Approximate values from a learned model for possibly hypothetical materials:

| Formula | Symmetry | Functional | Remark | Highest-frequency Γ mode without LO–TO splitting [cm⁻¹] |
|---|---|---|---|---|
| Ba2CoSi2O7 | P-421m | ML-r2SCAN+U | without LO-TO splitting | 993 |
| GaMnO8P2 | P-1, no. 2 | ML-r2SCAN+U | without LO-TO splitting | 1202 |
| Bi4HgSe7 | P-3m1, no. 164 | ML-r2SCAN+rVV10 | without LO-TO splitting | 187 |
| BaGaO8Pt2 | Cmmm, no. 65 | ML-r2SCAN | without LO-TO splitting | 727 |
| SrC4OH5S2 | P-1, no. 2 | ML-r2SCAN+rVV10 | without LO-TO splitting | 3444 |
| HgMg2O3 | Immm, no. 71 | ML-r2SCAN0 | without LO-TO splitting | 546 |
| CdHg2SeTe2 | Cmc21, no. 36 | ML-r2SCAN+rVV10 | without LO-TO splitting | 182 |
| Ba2FeO3F | P-31m | ML-r2SCAN+U | without LO-TO splitting | 650 |
| La3RuSb | Pnma, no. 62 | ML-r2SCAN | without LO-TO splitting | 167 |
| AlO4V | P-1, no. 2 | ML-r2SCAN | without LO-TO splitting | 1018 |
| YF3 | P321 | ML-r2SCAN | without LO-TO splitting | 484 |
| Cs2Li2TiSe4 | C222 | ML-r2SCAN+rVV10 | without LO-TO splitting | 412 |
| GeI8In2 | C2/m, no. 12 | ML-r2SCAN+rVV10 | without LO-TO splitting | 191 |
| Ho2HgGeO6 | Pmc21 | ML-HSE06 | without LO-TO splitting | 786 |
| AlO2 | C2/c, no. 15 | ML-r2SCAN | without LO-TO splitting | 1049 |
| SrNi | Cmcm | ML-r2SCAN | without LO-TO splitting | 203 |
| Ir7Au3 | C2/m | ML-r2SCAN | without LO-TO splitting | 212 |
| BaF3Ga5O7 | Cmc21, no. 36 | ML-r2SCAN | without LO-TO splitting | 823 |
| Sr4GeSi | R-3m | ML-r2SCAN | without LO-TO splitting | 182 |
| AlO9Sm3W | P63, no. 173 | ML-r2SCAN | without LO-TO splitting | 916 |
| H4La3O8PrSe4Sr4 | R-3m, no. 166 | ML-r2SCAN | without LO-TO splitting | 3204 |
| Ga11Y5O24 | R-3m | ML-r2SCAN | without LO-TO splitting | 770 |
| CaN2SnZn | P21/m, no. 11 | ML-r2SCAN | without LO-TO splitting | 602 |
| AsGa2O2PSb2 | P4mm, no. 99 | ML-r2SCAN | without LO-TO splitting | 516 |